These calculated values have been blurred a little, so none is exact

* HfO2 (space group Pca21), La on Hf's site next to N on O's site: approximate DFT-HSE06 pairing energy (La_Hf⁻ + N_O⁻ → (La_Hf-N_O)²⁻, > 0 is attractive) -0.57 eV
* 4H-SiC (space group P63mc), Sc_Si-B_Si: approximate DFT-HSE06 pairing energy (B_Si⁻ + Sc_Si⁰ → (B_Si-Sc_Si)⁻, > 0 is attractive) 0.61 eV